A fitted model's guesses for materials that may not exist

crystal, symmetry, system, theory, remark, result
monolayer Bi2Te3 on a RuAl (110) electrode, -, -, ML-r²SCAN+rVV10, -, unrelaxed separation energy per unit area 2.33 J m-2
orthorhombic MnCo3Ni4Ge4, Pnnm, -, ML-r²SCAN, -, shear modulus of elasticity 65 GPa
(010) triclinic K2H7P3O9 surface, P-1, from the bulk band edges, ML-HSE06, -, ionization potential 7.86 eV
orthorhombic Li2MgSiSe2S2, Pmn21, -, ML-r²SCAN, -, electronic contribution to the dielectric constant from r2SCAN 4.22
orthorhombic Cu2BeSiS4, Pmn21, "S vacancy diffusion, ion charge: -2, path: the easiest", ML-HSE06 on a learned potential's paths, -, migration barrier E_m 1.06 eV
triclinic Ge2Sb5Te4Se9, P-1, -, ML-r²SCAN+rVV10, -, predicted E_g 0.00 eV
rhombohedral Ca2SnGeTe4, R-3m, point defect Li_i, "an ML model of the study of a defect (r²SCAN, against HSE06's band edges)", further charges may be stable, "energy of formation of the defect with the Fermi energy at the gap centre, in the growth limit that favours it 0.93 eV"
tetragonal Nd2Pb2O5S2, I4/mmm, -, ML-r²SCAN, -, incompressibility 91 GPa
(01-15) rhombohedral Cu12PdPbO16 surface, R-3m, -, ML-r²SCAN, -, electron work function 5.46 eV
Ba2InGaO5, Imma, Nb on Ba's site, ML-r²SCAN with HSE06 band edges, further charges may be stable, charge-state transition level (1+/0) referenced to the VBM 2.73 eV
TlRhO2(OH)2, C2/c, -, ML-r²SCAN, -, "directionally averaged lattice thermal conductivity κ_l at room temperature for a monoisotopic composition (Peierls–Boltzmann equation, r2SCAN) 9.6 W/m·K"
cubic AgSbF6 (110)/orthorhombic Ca2SiO4 (010) interface, -, -, ML-r²SCAN+rVV10 with HSE06 band edges, -, valence band lineup (AgSbF6 measured from Ca2SiO4) -0.50 eV
Sc (0001)–Nb2O5 (111) interface, -, -, ML-r²SCAN+rVV10 with HSE06 band edges, -, n-type Schottky barrier 0.30 eV
a-Ti0.6Hf0.4O2, -, -, ML-r²SCAN with HSE06's shift, a learned potential made the glass; this method failed a lab check, predicted optical band gap E_g from the Tauc plot 4.14 eV
Ge/ZnS0.6875Se0.125Te0.1875 interface on a (001) Si0.25Ge0.75 substrate, -, -, ML-HSE06+SOC, this method failed a lab check, valence band lineup (Ge measured from ZnS0.6875Se0.125Te0.1875) 1.39 eV
orthorhombic Ca2Al2Hf2O9, Pbcn, point defect Pt_O, ML-r²SCAN with HSE06 band edges, further charges may be stable, acceptor ionization energy (0/1−) 4.02 eV